# Surrogate-model predictions for known or invented materials (not calculations)

Hf21Cu16Sn8Sb3 (P4/nmm) was studied in ML-r2SCAN, where its spectral reflectance R(λ) at 633 nm equals 51.4 %.
As8Fe7O32Sc (P2_12_12_1, no. 19) was studied in ML-r2SCAN+U, where its predicted smallest direct gap equals 2.70 eV.
Cs2Se4SiZn (I-42m, no. 121) was studied in ML-GW (G0W0@r2SCAN), where its predicted minimum vertical band gap in the presence of SOC equals 4.11 eV.
Within ML-r2SCAN, In2IrPd2Rh2Sn (P4mm, no. 99) is found to have an imaginary dielectric function ε2 (interband only) at 3 eV of 10.2.
Within ML-r2SCAN, Ca2PtAu (Amm2) is found to have an imaginary dielectric function ε2 (interband only) at 2 eV of 15.1.
GeLi2O3 (C2/c, no. 15) (absolute temperature 300 K) was studied in ML-r2SCAN, where its 100 × κC/(κP + κC) equals 11.5.
Within ML-r2SCAN+rVV10, AsGeN (P2_1, no. 4) is found to have a zero-point energy of 60.6 meV/atom.
La2O7W (P2_1, no. 4) (absolute temperature 300 K) was studied in ML-r2SCAN+rVV10, where its frequency below which phonons contribute 50% of κL equals 42.1 cm^-1.
Ba3Mg7Ge4 (C2/m) was studied in ML-r2SCAN, where its wavelength of the dip in reflectivity equals 578 nm.
Within ML-r2SCAN, the Sm-Rh-In compound Sm2Rh3In9 (C2/c, no. 15) is found to have an atomisation energy per atom of 3.89 eV atom⁻¹.
Within ML-r2SCAN+rVV10, TlNaCa2Br6 (thallium sodium calcium bromide) (R3, no. 146) is found to have a predicted minimum vertical band gap in the presence of SOC of 4.15 eV.
Within ML-r2SCAN, La3Zn4Si4 (lanthanum zinc silicide) (Immm, no. 71) is found to have a transverse contraction ratio of 0.211.